These calculated values have been blurred a little, so none is exact

According to approximate HSE06, a complex of a vacancy on the N sublattice and one Ca atom in place of a host Al atom at nearest-neighbour separation in wurtzite AlN (P63mc) has a +1/0 thermodynamic level (from VBM) of 2.22 eV. According to approximate HSE06, the Li_i defect and the N_O substitutional defect side by side in m-HfO2 has a binding energy (positive if they attract) (N_O(+2) + Li_i(+1) → N_O–Li_i(+3)) of -0.4 eV. At the approximate HSE06 level, Ca on Ga's site next to Fe on Ga's site in wurtzite GaN shows a binding energy of the complex formed via Ca_Ga(0) + Fe_Ga(0) → Ca_Ga–Fe_Ga(0) of 0.23 eV. At the approximate HSE06 level, Si on C's site next to vanadium (V, which isn't a vacancy) on Si's site in 4H-SiC (P63mc) shows a binding energy of the complex for Si_C• + vanadium_Si• + h⁺ ⇌ (Si_C–vanadium_Si)••• (energy released on pairing) of 1.9 eV. At the approximate HSE06 level, Mg on Zr's site next to Y on Zr's site in monoclinic ZrO2 shows a transition level for -1/-3 relative to the VBM of 1.41 eV. According to approximate HSE06, N occupying one O site next to the In-on-Ga substitution in β-Ga2O3 (remark: In_Ga–N_O(+5) can rearrange into a lower defect; the host may rearrange around In_Ga–N_O(+5); In_Ga–N_O(+5) may not be converged) has an energy lowering upon pairing, In_Ga(0) + N_O(+4) + h⁺ → In_Ga–N_O(+5) of -1.06 eV. According to approximate HSE06, interstitial C [+4] in Al2O3 (corundum) (remark: r2SCAN's barrier changed by +0.65 eV from the smaller supercell to the larger, so it may not be converged in the cell's size) has a kinetic barrier to long-range diffusion (in all three dimensions) of 4.29 eV. According to approximate HSE06, Si on In's site next to Ti on In's site in bixbyite In2O3 has a binding energy (Fermi level at the conduction band's bottom) of -0.13 eV.